Estimates, from a fitted model

Table. ML-estimated volume per atom [Å³ per atom].
Sr$_3$P$_3$F$_2$ | 21.5
Na$_2$Yb$_3$AgSe$_6$ | 24.2
CdPd$_3$S$_4$ | 18.10
Cs$_2$K$_3$Se$_7$Y$_3$ | 32.8
CoInO$_5$Sr$_2$ | 14.30
AgH$_8$O$_3$SeCl$_2$ | 12.36
YbTiClO$_3$ (C2/m) | 14.31
CaAgH$_6$N$_3$ | 10.80
Ag$_2$Mn$_3$Te$_4$ | 26.9
Li$_3$PtSe$_3$ | 19.35
Ti$_9$Ni$_2$B$_8$Ru$_{18}$ | 12.13
CaPtAu | 19.72
NaTbF$_5$ | 13.12
Tl$_2$SiTe$_3$ | 32.6
Rb$_{18}$Er$_3$Ni$_3$O$_{10}$ | 31.8
Nd$_9$Pb$_4$Br$_8$O | 31.2
ScVB4 (P6/mmm) | 8.89
CdH$_8$C$_4$Cl$_2$ | 11.84
I$_7$KW$_3$ (P$\bar{3}$1c) | 36.2
Rb5NiSO2 | 29.8
Ba$_3$CdPdO$_6$ | 15.99
Pr$_3$GeN | 23.6
P4Pb8Cl6O11 | 19.16
KFeAs | 23.4